Output of a DFT surrogate for known or invented materials (not first-principles results)

crystal	symmetry	case	functional	specific surface energy [J m-2]
PbHf3O8	P4/nbm	(332) surface	ML-r²SCAN	1.3
SrPd2Ge2	P21/c	(101) surface	ML-r²SCAN	0.9
Ge3Pd4(11-1) surface	#15	-	ML-r²SCAN	1.0
Au2KS3(10-12) surface	#164	-	ML-r²SCAN	0.2
O16Ru7W(101) surface	#71	-	ML-PBEsol	1.5
Fe5Hf6Ir(010) surface	#65	-	ML-r²SCAN	2.2
NRhU2(001) surface	#123	-	ML-r²SCAN	1.6
BiInSe3(01-18) surface	#160	-	ML-r²SCAN	0.3
Fe3In	Fm-3m	(111) surface	ML-r²SCAN	1.5
HfN3Sc2(103) surface	#71	-	ML-r²SCAN	1.6
Ge11Sr14Te6(011) surface	#59	-	ML-r2SCAN+rVV10	0.7
V4Mn3C2	I4/mmm	(001) surface	ML-r²SCAN	2.0
SrAl3B	Cmmm	(010) surface	ML-r²SCAN	1.0
LiAg2Tl	I4/mmm	(112) surface	ML-r²SCAN	0.6
Ni2RhAl2	I4/mmm	(114) surface	ML-r²SCAN	2.2
Cs2AgVS4	Fddd	(102) surface	ML-r²SCAN	0.1
As3Cu2HgSnTe(100) surface	#8	-	ML-r²SCAN	0.4
A15 IrMo3(211) surface	-	-	ML-LDA	3.3
Ni4Ge3Si	P21/m	(001) surface	ML-r²SCAN	1.5
BiO24Sr8Zr7(012) surface	#2	-	ML-r²SCAN	1.2
Ga2LaRh(031) surface	#62	-	ML-r2SCAN+rVV10	1.3
lutetium sesquisulfide(013) surface	#70	-	ML-r²SCAN	0.6
Ga2Ge3Mn5(0001) surface	#156	-	ML-r²SCAN	1.0
I2Pu2Te(0001) surface	#166	-	ML-r2SCAN+rVV10	0.1